Estimates, from a fitted model

For each compound: ML-estimated volume per atom [Å³]; ML-estimated bulk modulus [GPa]
RbBa2SnS4Cl | 29.6, 27.4
H$_9$SbSi$_3$ | 15.12, 8.3
H$_4$NOSeZn | 11.75, 24.1
HoRhS$_3$ | 18.08, 111
AsLa$_6$Mg$_{23}$ | 26.4, 41.1
B$_2$K$_2$N$_2$Sb$_3$Se$_5$ (space group P2$_1$/c) | 25.2, 18.4
F$_6$N$_2$NaO$_6$S$_2$ | 13.97, 11.8
Na4SO11C3 | 12.07, 38.5
BaCl$_2$O$_3$TeZn | 20.8, 34.2
H$_{10}$Hf$_6$N$_8$O$_5$ | 9.45, 105
NaAl$_{0.96}$Ga$_{0.04}$Te$_2$ | 29.0, 23.6
Cu1.97Ag0.03CdGeSe4 | 23.0, 64
Ag$_4$F$_3$H$_5$O$_3$PdS | 12.51, 38.7
LaW2CN2Cl13 | 26.8, 14.1
I$_9$Tl$_3$Zr$_2$ | 39.0, 14.7
La1.2Y0.8NiO4.13 | 12.80, 139
Ba$_7$F$_{34}$Ni$_7$ | 13.76, 51
Hg$_2$Os$_2$S$_7$ | 20.5, 43.1
ClHg$_2$NaO$_2$ | 18.41, 44.3
K2Yb4Br9O2 | 27.6, 25.0
Nb2WS5Te | 20.3, 55
CaFe$_2$NdO$_5$ | 12.19, 135
F$_4$H$_2$HgK$_2$O | 14.54, 33.3
F$_4$La$_2$S | 16.23, 87
C$_4$O$_{10}$P$_4$V (space group P2$_1$/c) | 15.28, 21.0
CuPbF6 | 13.83, 22.4
SrNa2CrN3 | 15.31, 63
O$_{22}$Ru | 15.04, 9.5
CsErH$_5$O$_{12}$P$_3$ | 12.62, 29.9
BrI$_3$La$_5$ | 34.4, 34.9
SiRu5 | 13.39, 280
Cd$_2$H$_3$C$_2$SeP$_3$O$_5$ | 13.88, 32.6